ML-DFT-r2SCAN gives trigonal Hf4AsSi3 (P-31m) a compression modulus of 144 GPa.